Estimates, from a fitted model

# ML-estimated band gap E_g [eV]; ML-estimated highest phonon frequency [cm^-1]; ML-estimated volume per atom [Å³/atom]; ML-estimated Debye characteristic temperature [kelvin]; ML-estimated thermal conductivity [W/(m K)]
Ga1.5Cu0.97Se2.03 | 1.64 280 21.6 252 3.9
Ti0.023Cr1.922Co0.08Se3 | 0.75 290 19.59 279 2.2
Mg6Cr32Se21 | 0.66 320 16.82 300 2.0
H6V2FeO8N | 2.02 2800 9.83 405 1.6
Rb1.94K0.06HIO | 4.36 1800 29.1 138 0.76
Mo0.8W0.2SeS | 1.72 450 18.79 283 28
Rh2SO6 | 2.16 1100 11.16 407 7.8
Li2TeC2 | 2.45 1300 16.45 264 4.7
Sn0.99V0.01O2 | 3.80 790 11.80 554 74
KTaSe2O7 | 4.52 930 15.62 277 1.7
AlP0.24Sb0.76 (F-43m, cubic) | 1.62 400 26.6 322 15
KNa0.6Ag0.4O | 2.76 480 18.98 278 1.4
YbYSe3 | 1.50 210 25.9 221 1.3
Na2Ni2(SO4)3 | 4.44 1200 11.44 492 3.6
Cs2RuCl6 (Fm-3m, cubic) | 1.68 350 29.6 132 0.73
Bi1.15In0.85Se3 | 0.89 200 27.3 172 0.65